ML-r2SCAN+rVV10 with HSE06 band edges gives a MgAg(100)/InGaN2(110) [wurtzite (10-10)] Schottky contact (remark: this method failed a lab check) an E_F − E_v at the interface of 1.67 eV.
ML-r2SCAN+U predicts that ZnNiPt2F12 in P21 has a magnon bandwidth of 1.93 meV.
ML-r2SCAN+U predicts that double perovskite Y2CoMnO6 has an elastic stiffness constant C13 of 130 GPa.
ML-r2SCAN meta-GGA predicts that Ca3CuB8Mo4O24 in P-1 (T = 300 K) has a 90% thermal conductivity accumulation frequency of 201 cm-1.
ML-r2SCAN meta-GGA predicts that ThGe2O6 in C2/c has an e⁻ polaron binding energy of 141 meV.
ML-r2SCAN+rVV10 gives Al(111) deposited on ScAs(100) a Φ(film) − Φ(substrate) of -0.24 eV.
ML-r2SCAN meta-GGA gives KCu2S2 in I4/mmm an average interband ε₂ between 800 and 2500 nm of 2.3.
ML-r2SCAN meta-GGA predicts that Y2Ag2Au in I4/mmm has an interband part of Im ε(ω) at a photon energy of 5 eV of 6.49.
ML-r2SCAN meta-GGA gives MnTa6Ag in Amm2 a ρλ along the most favorable axis of 9.9 ×10⁻¹⁶ Ω m².
ML-r2SCAN meta-GGA predicts that Mg4SnSi in R-3m (T = 300 K) has a 50% thermal conductivity accumulation frequency of 67.3 cm-1.
ML-r2SCAN meta-GGA predicts that Li3YTl2 in C2/m has an average volume per atom of 21.4 Å^3/atom.
ML-r2SCAN+rVV10 with HSE06 band edges gives a V(Ag) center in Ag2Al2S3Se in C2 (remark: further charges may be stable) a (0/-) acceptor level below the conduction band of 2.64 eV.